Surrogate-model predictions

ML-estimated r2SCAN+rVV10 run on orthorhombic WP2(010)/orthorhombic Zn2PN3(100) (remark: this method failed a lab check: work of separation) finished: work of separation per unit area = 0.66 J/m²
ML-estimated r2SCAN+rVV10 run on Au(001) on pseudobrookite-structured Ta3N5(110) (remark: this method failed its lab check) finished: interface separation energy = 1.11 J/m²